Surrogate-model predictions

Within ML-r2SCAN+rVV10, Pm-3m PrHg(100) on Fm-3m LaMg3(110) is found to have a work of separation of 1.8 J/m².